ML-r2SCAN gives orthorhombic Ba-Mg-Pt-Sn compound BaMg2PtSn (Imm2) a predicted E_g of 0.00 eV.
ML-r2SCAN predicts that the (100) face of monoclinic ZnSc4HfAs6O24 (C2/m) (from the bulk band edges) has a valence band maximum below the vacuum level of 8.06 eV.